Rough figures, taken from calculations and perturbed at random.

The E$_{mig}$ for 3D diffusion for diffusion of interstitial As in rhombohedral lithium tantalate (R3c, q=+5) (remark: The lowest form's or the saddle's largest moves, in the smaller cell and then in HSE06, add up to over 0.8 Å, so HSE06's value is less sure), according to approximate r2SCAN, is about 3.0 eV.
For diffusion of interstitial B in zinc-blende gallium arsenide (F$\bar{4}$3m, q=-1), approximate HSE06 gives the E$_{mig}$ for 3D diffusion as about 0.84 eV.
In this work, the migration energy along [1 $\bar{1}$ 0] for diffusion of interstitial F in rutile titanium dioxide (P4$_2$/mnm, q=+1) (remark: At the highest saddle the closed shell isn't the lowest electronic state) at the approximate r2SCAN level is 2.3 eV.
As for the Si–vacancy pair moving on the Zr sublattice in monoclinic zirconia (P2$_1$/c, q=-4), the migration energy barrier E$_m$ parallel to the (0 1 $\bar{1}$) plane with approximate HSE06 comes out at 4.3 eV.
The approximate r2SCAN prediction for the migration energy barrier E$_m$ parallel to the (0 0 1) plane of diffusion of interstitial C in hexagonal boron nitride (P6$_3$/mmc, q=-2) is 0.93 eV.
Going by approximate HSE06, the E$_{mig}$ for 3D diffusion for diffusion of interstitial P in bixbyite yttrium oxide (Ia$\bar{3}$, q=+5) (remark: r2SCAN's barrier changed by -0.50 eV from the smaller supercell to the larger, so it may not be converged in the cell's size) should be 2.52 eV.
Note that the approximate HSE06 E$_{mig}$ for 3D diffusion for diffusion of interstitial Cl in bixbyite yttrium oxide (Ia$\bar{3}$, q=+1) is 2.2 eV.
For the migration energy along [0 1 0] for diffusion of interstitial Ta in θ-alumina (C2/m, q=+5) (remark: r2SCAN's barrier changed by +0.77 eV from the smaller supercell to the larger, so it may not be converged in the cell's size; In r2SCAN a form with the displaced host atom further from the guest, or the host further rearranged, lies up to 0.3 eV below the lowest compact form; The r2SCAN search in 240 sites also met a path whose top is at only about 2.1 eV), the approximate r2SCAN value is about 2.28 eV.
For a system consisting of the Ge–vacancy pair moving on the Si sublattice in fluorite-type cobalt disilicide (Fm$\bar{3}$m), the approximate r2SCAN E$_{mig}$ for 3D diffusion is 1.5 eV.
Turning to the Y–vacancy pair moving on the Ti sublattice in rutile titanium dioxide (P4$_2$/mnm, q=-5) (remark: The guest and the vacancy have formal charges of one sign, so they may repel, and be kept together only by the definition), the approximate HSE06 migration energy along [0 0 1] amounts to about 2.5 eV.
Next is the Au–vacancy pair moving on the Nb sublattice in bcc niobium (Im$\bar{3}$m), where approximate r2SCAN puts the E$_{mig}$ for 3D diffusion at about 1.07 eV.
For the Ru–vacancy pair moving on the Mo sublattice in bcc molybdenum (Im$\bar{3}$m), the E$_{mig}$ for 3D diffusion at the approximate r2SCAN level of theory is about 1.1 eV.
The entry for diffusion of interstitial Cu in rhombohedral lithium tantalate (R3c, q=+2, unpaired electrons: 1) records the approximate r2SCAN migration energy barrier E$_m$ parallel to the (0 0 1) plane as 1.64 eV.
For reference, the approximate HSE06 migration energy along [0 1 0] for diffusion of interstitial Sn in orthorhombic yttrium fluoride (Pnma, q=+4) is 1.1 eV.
